Machine-learning estimates, not calculations

crystal & space group & case & method & remark & result \\
\hline
monoclinic ZrO2 & #14 & substitutional Y on the Zr site complexed with substitutional Ba on the Zr site (YZr–BaZr) & ML-HSE06 & shallow levels aren't counted & (+/0) CTL above the VBM 0.48 eV \\
wurtzite AlN & - & Ti interstitial migration, 1+ charge state & ML-predicted r²SCAN & - & migration barrier 2.12 eV \\
CuAu-I ordered InGaAs2 & #115 & interstitial Mn complexed with substitutional Li on the In site (Mn_i–Li_In), ordered alloy & ML-predicted HSE06 & - & complex binding energy (positive means attraction) for Fermi energy at the conduction band edge 1.36 eV \\
C & Fd-3m & Mg on C's site next to interstitial Cr & surrogate HSE06 & shallow levels aren't counted & (+/0) CTL above the VBM 2.02 eV \\
cubic Y2O3 & Ia-3 & Se on O's site next to interstitial Co & surrogate HSE06 & shallow levels aren't counted & (5+/4+) CTL above the VBM 0.45 eV \\
monoclinic Ga2O3 & - & substitutional Te on the O site complexed with substitutional Mn on the Ga site (TeO–MnGa) & surrogate HSE06 & shallow levels aren't counted & (5+/4+) CTL above the VBM 0.47 eV \\
rutile SnO2 & - & W interstitial migration, 2+ charge state & ML-predicted HSE06 & - & migration barrier 1.45 eV \\
wurtzite GaN & - & substitutional Si on the N site complexed with substitutional In on the Ga site (SiN–InGa) & ML-estimated HSE06 & - & complex binding energy (positive means attraction) for In_Ga (q = 0) + Si_N (q = +3) ⇌ (In_Ga-Si_N) (q = +3) 0.73 eV \\
diamond-cubic Ge & - & Ge-vacancy-assisted migration of Ge-site Y, 3+ charge state & ML-predicted HSE06 & - & migration barrier 1.89 eV \\
4H-SiC & - & substitutional Cl on the C site complexed with substitutional Au on the Si site (ClC–AuSi) & ML-HSE06 & shallow levels aren't counted & (0/−) CTL above the VBM 2.27 eV \\
monoclinic HfO2 & - & interstitial Be complexed with substitutional In on the Hf site (Be_i–In_Hf) & surrogate HSE06 & - & complex binding energy (positive means attraction) for In_Hf (q = -1) + Be_i (q = +2) ⇌ (In_Hf-Be_i) (q = +1) 0.84 eV \\
hexagonal BN & - & Cr interstitial migration, 1+ charge state & estimated r²SCAN & - & migration barrier 0.42 eV \\
GaAs & F-43m & Ni migration by the vacancy mechanism, zinc-blende, on Ga's site, paired with a vacancy of Ga, charge -2 & estimated HSE06 & - & migration barrier 2.07 eV \\
zinc blende GaP & #216 & substitutional Ta on the Ga site complexed with substitutional Na on the Ga site (TaGa–NaGa) & estimated HSE06 & - & complex binding energy (positive means attraction) for neutral defects 2.94 eV \\
zinc blende ZnTe & - & Br interstitial migration, 1+ charge state & ML-predicted r²SCAN & - & migration barrier 0.59 eV \\
alpha-Al2O3 & R-3c & In on Al's site next to Mo on Al's site & ML-HSE06 & - & complex binding energy (positive means attraction) for In_Al (q = 0) + Mo_Al (q = +1) ⇌ (In_Al-Mo_Al) (q = +1) 0.07 eV \\